Estimates from a network trained on simulations for materials that may not exist.

Calculations on the junction between β-Ga₂O₃ and β-(AlₓGa₁₋ₓ)₂O₃ (x = 0.625) (substrate: β-Al₀.₅In₀.₂₅Ga₁.₂₅O₃(010)) with an ML model of a dielectric-dependent hybrid with spin–orbit coupling (remark: this method failed a lab check) yield a valence band discontinuity ΔE_v (positive if higher in β-Ga₂O₃) of 0.07 eV.

With an ML model of a dielectric-dependent hybrid with spin–orbit coupling, we obtain for the junction between BaTiO₃ and CaZrₓGe₁₋ₓO₃ (x = 0.5) (substrate: LaGaO₃(001)) (remark: this method failed a lab check) a valence band discontinuity ΔE_v (positive if higher in BaTiO₃) of 0.86 eV.

With an ML model of a dielectric-dependent hybrid with spin–orbit coupling, we obtain for the junction between β-(AlₓGa₁₋ₓ)₂O₃ (x = 0.375) and β-Al₁.₂₅In₀.₅Ga₀.₂₅O₃ (substrate: β-AlGaO₃(010)) (remark: this method failed a lab check) a valence band discontinuity ΔE_v (positive if higher in β-Al₀.₇₅Ga₁.₂₅O₃) of 0.11 eV.

With an ML model of a dielectric-dependent hybrid with spin–orbit coupling, we obtain for the junction between AgSbO₃ and CaSnO₃ (substrate: AgNbO₃(001)) (remark: this method failed a lab check) a valence band discontinuity ΔE_v (positive if higher in AgSbO₃) of 1.35 eV.

With an ML model of a dielectric-dependent hybrid with spin–orbit coupling, we obtain for the junction between SrₓCa₁₋ₓSnO₃ (x = 0.5) and PbZrₓSn₁₋ₓO₃ (x = 0.5) (substrate: SrTiO₃(001)) (remark: this method failed a lab check) a valence band discontinuity ΔE_v (positive if higher in Sr₀.₅Ca₀.₅SnO₃) of -1.40 eV.

Calculations on the junction between β-Al₀.₂₅In₀.₂₅Ga₁.₅O₃ and β-Al₀.₇₅In₀.₅Ga₀.₇₅O₃ (substrate: β-AlIn₀.₂₅Ga₀.₇₅O₃(001)) with an ML model of a dielectric-dependent hybrid with spin–orbit coupling (remark: this method failed a lab check) yield a valence band discontinuity ΔE_v (positive if higher in β-Al₀.₂₅In₀.₂₅Ga₁.₅O₃) of -0.10 eV.

With an ML model of a dielectric-dependent hybrid with spin–orbit coupling, we obtain for the junction between PbTiO₃ and Ba₀.₅Sr₀.₅Sn₀.₇₅Ge₀.₂₅O₃ (substrate: SrTiO₃(001)) (remark: this method failed a lab check) a valence band discontinuity ΔE_v (positive if higher in PbTiO₃) of 1.62 eV.

With an ML model of a dielectric-dependent hybrid with spin–orbit coupling, we obtain for the junction between YAlₓSc₁₋ₓO₃ (x = 0.5) and CaTiO₃ (substrate: SrGeO₃(001)) (remark: this method failed a lab check) a valence band discontinuity ΔE_v (positive if higher in YAl₀.₅Sc₀.₅O₃) of -0.14 eV.

Calculations on the junction between β-Al₀.₇₅In₀.₅Ga₀.₇₅O₃ and β-Ga₂O₃ (substrate: β-Al₀.₇₅In₀.₂₅GaO₃(001)) with an ML model of a dielectric-dependent hybrid with spin–orbit coupling (remark: this method failed a lab check) yield a valence band discontinuity ΔE_v (positive if higher in β-Al₀.₇₅In₀.₅Ga₀.₇₅O₃) of 0.11 eV.

With an ML model of a dielectric-dependent hybrid with spin–orbit coupling, we obtain for SrHfO3/LaScO3 on K0.5Ag0.5TaO3(001) (remark: this method failed a lab check) a valence band discontinuity ΔE_v (positive if higher in SrHfO₃) of -0.55 eV.

Calculations on the junction between β-AlₓIn₁₋ₓGaO₃ (x = 0.75) and β-(AlₓIn₁₋ₓ)₂O₃ (x = 0.75) (substrate: β-Al₀.₅Ga₁.₅O₃(010)) with an ML model of a dielectric-dependent hybrid with spin–orbit coupling (remark: this method failed a lab check) yield a valence band discontinuity ΔE_v (positive if higher in β-Al₀.₇₅In₀.₂₅GaO₃) of 0.26 eV.

Calculations on Ba0.5Pb0.5HfO3/Sr0.5Pb0.5HfO3 on SrZrO3(001) with an ML model of a dielectric-dependent hybrid with spin–orbit coupling (remark: this method failed a lab check) yield a valence band discontinuity ΔE_v (positive if higher in Ba₀.₅Pb₀.₅HfO₃) of -0.26 eV.

With an ML model of a dielectric-dependent hybrid with spin–orbit coupling, we obtain for the junction between K₀.₅Na₀.₅Ta₀.₅Nb₀.₅O₃ and LaₓY₁₋ₓAlO₃ (x = 0.5) (substrate: Na₀.₅Ag₀.₅SbO₃(001)) (remark: this method failed a lab check) a valence band discontinuity ΔE_v (positive if higher in K₀.₅Na₀.₅Ta₀.₅Nb₀.₅O₃) of 0.06 eV.

Calculations on the junction between NaSbO₃ and LaAlO₃ (substrate: KTa₀.₂₅Nb₀.₇₅O₃(001)) with an ML model of a dielectric-dependent hybrid with spin–orbit coupling (remark: this method failed a lab check) yield a valence band discontinuity ΔE_v (positive if higher in NaSbO₃) of -0.66 eV.

Calculations on the junction between LaₓBi₁₋ₓInO₃ (x = 0.5) and Sr₀.₅Pb₀.₅Zr₀.₂₅Sn₀.₇₅O₃ (substrate: Ba₀.₅Pb₀.₅TiO₃(001)) with an ML model of a dielectric-dependent hybrid with spin–orbit coupling (remark: this method failed a lab check) yield a valence band discontinuity ΔE_v (positive if higher in La₀.₅Bi₀.₅InO₃) of 0.30 eV.

With an ML model of a dielectric-dependent hybrid with spin–orbit coupling, we obtain for the junction between LaScO₃ and CaₓPb₁₋ₓSnO₃ (x = 0.5) (substrate: SrZr₀.₅Ti₀.₅O₃(001)) (remark: this method failed a lab check) a valence band discontinuity ΔE_v (positive if higher in LaScO₃) of -0.70 eV.

With an ML model of a dielectric-dependent hybrid with spin–orbit coupling, we obtain for the junction between KTaO₃ and BaSnO₃ (substrate: Ba₀.₅Ca₀.₅Zr₀.₅Hf₀.₅O₃(001)) (remark: this method failed a lab check) a valence band discontinuity ΔE_v (positive if higher in KTaO₃) of 0.47 eV.

Calculations on the junction between β-Al₁.₂₅In₀.₂₅Ga₀.₅O₃ and β-(AlₓGa₁₋ₓ)₂O₃ (x = 0.375) (substrate: β-Ga₂O₃(001)) with an ML model of a dielectric-dependent hybrid with spin–orbit coupling (remark: this method failed a lab check) yield a valence band discontinuity ΔE_v (positive if higher in β-Al₁.₂₅In₀.₂₅Ga₀.₅O₃) of -0.16 eV.

With an ML model of a dielectric-dependent hybrid with spin–orbit coupling, we obtain for NaTaO3/SrGeO3 on SrTiO3(001) (remark: this method failed a lab check) a valence band discontinuity ΔE_v (positive if higher in NaTaO₃) of -0.50 eV.

Calculations on the junction between β-Al₀.₂₅In₀.₂₅Ga₁.₅O₃ and β-AlₓIn₁₋ₓGaO₃ (x = 0.5) (substrate: β-Al₀.₅Ga₁.₅O₃(001)) with an ML model of a dielectric-dependent hybrid with spin–orbit coupling (remark: this method failed a lab check) yield a valence band discontinuity ΔE_v (positive if higher in β-Al₀.₂₅In₀.₂₅Ga₁.₅O₃) of -0.23 eV.

With an ML model of a dielectric-dependent hybrid with spin–orbit coupling, we obtain for the junction between BaₓPb₁₋ₓHfO₃ (x = 0.5) and BaₓPb₁₋ₓZrO₃ (x = 0.5) (substrate: Ba₀.₅Pb₀.₅ZrO₃(001)) (remark: this method failed a lab check) a valence band discontinuity ΔE_v (positive if higher in Ba₀.₅Pb₀.₅HfO₃) of -0.06 eV.

With an ML model of a dielectric-dependent hybrid with spin–orbit coupling, we obtain for Ba0.5Sr0.5Zr0.5Ti0.5O3/LaScO3 on Ba0.5Sr0.5ZrO3(001) (remark: this method failed a lab check) a valence band discontinuity ΔE_v (positive if higher in Ba₀.₅Sr₀.₅Zr₀.₅Ti₀.₅O₃) of 0.03 eV.

With an ML model of a dielectric-dependent hybrid with spin–orbit coupling, we obtain for the junction between β-AlInₓGa₁₋ₓO₃ (x = 0.5) and β-(AlₓGa₁₋ₓ)₂O₃ (x = 0.25) (substrate: β-Ga₂O₃(010)) (remark: this method failed a lab check) a valence band discontinuity ΔE_v (positive if higher in β-AlIn₀.₅Ga₀.₅O₃) of -0.12 eV.

Calculations on the junction between SrGeO₃ and PbHfₓTi₁₋ₓO₃ (x = 0.25) (substrate: La₀.₅Bi₀.₅GaO₃(001)) with an ML model of a dielectric-dependent hybrid with spin–orbit coupling (remark: this method failed a lab check) yield a valence band discontinuity ΔE_v (positive if higher in SrGeO₃) of -1.08 eV.

With an ML model of a dielectric-dependent hybrid with spin–orbit coupling, we obtain for the junction between LaₓY₁₋ₓScO₃ (x = 0.5) and BaₓSr₁₋ₓTiO₃ (x = 0.5) (substrate: SrTiO₃(001)) (remark: this method failed a lab check) a valence band discontinuity ΔE_v (positive if higher in La₀.₅Y₀.₅ScO₃) of -0.26 eV.

Calculations on SrZrO3/Ba0.5Sr0.5Hf0.75Ti0.25O3 on SrZrO3(001) with an ML model of a dielectric-dependent hybrid with spin–orbit coupling (remark: this method failed a lab check) yield a valence band discontinuity ΔE_v (positive if higher in SrZrO₃) of -0.31 eV.

With an ML model of a dielectric-dependent hybrid with spin–orbit coupling, we obtain for the junction between LaAlₓIn₁₋ₓO₃ (x = 0.25) and NaNbO₃ (substrate: AgNbO₃(001)) (remark: this method failed a lab check) a valence band discontinuity ΔE_v (positive if higher in LaAl₀.₂₅In₀.₇₅O₃) of 0.29 eV.

With an ML model of a dielectric-dependent hybrid with spin–orbit coupling, we obtain for the junction between LaAlₓIn₁₋ₓO₃ (x = 0.5) and CaSnₓGe₁₋ₓO₃ (x = 0.75) (substrate: KTa₀.₅Sb₀.₅O₃(001)) (remark: this method failed a lab check) a valence band discontinuity ΔE_v (positive if higher in LaAl₀.₅In₀.₅O₃) of 0.59 eV.

Calculations on the junction between LaInO₃ and LaScₓY₁₋ₓO₃ (x = 0.25) (substrate: BaZr₀.₅Sn₀.₅O₃(001)) with an ML model of a dielectric-dependent hybrid with spin–orbit coupling (remark: this method failed a lab check) yield a valence band discontinuity ΔE_v (positive if higher in LaInO₃) of 0.12 eV.

Calculations on the junction between β-Al₀.₂₅In₀.₅Ga₁.₂₅O₃ and β-(InₓGa₁₋ₓ)₂O₃ (x = 0.25) (substrate: β-Al₀.₅In₀.₅GaO₃(2̄01)) with an ML model of a dielectric-dependent hybrid with spin–orbit coupling (remark: this method failed a lab check) yield a valence band discontinuity ΔE_v (positive if higher in β-Al₀.₂₅In₀.₅Ga₁.₂₅O₃) of 0.05 eV.

With an ML model of a dielectric-dependent hybrid with spin–orbit coupling, we obtain for the junction between PbZrO₃ and LaScₓIn₁₋ₓO₃ (x = 0.75) (substrate: PbSnO₃(001)) (remark: this method failed a lab check) a valence band discontinuity ΔE_v (positive if higher in PbZrO₃) of 0.87 eV.

Calculations on the junction between β-AlₓIn₁₋ₓGaO₃ (x = 0.5) and β-(AlₓGa₁₋ₓ)₂O₃ (x = 0.125) (substrate: β-Al₀.₂₅Ga₁.₇₅O₃(2̄01)) with an ML model of a dielectric-dependent hybrid with spin–orbit coupling (remark: this method failed a lab check) yield a valence band discontinuity ΔE_v (positive if higher in β-Al₀.₅In₀.₅GaO₃) of 0.44 eV.